- SnSO (100) (P21/m): ML-r²SCAN+rVV10 direction-averaged surface stress (tensile positive) 0.20 N/m
- orthorhombic OsAs2 (101) with a cubic CoSi2 (111) overlayer: ML-r²SCAN+rVV10 with HSE06 band edges (remark: this method failed a lab check) EF − Ev at the interface 0.58 eV
- SrAl3Si4N9 (Cmce): ML-DFT-r2SCAN calculated density 3.55 g/cm^3
- Cu2Au2Ga (P-6m2): ML-DFT-r2SCAN elastic modulus c11 193 GPa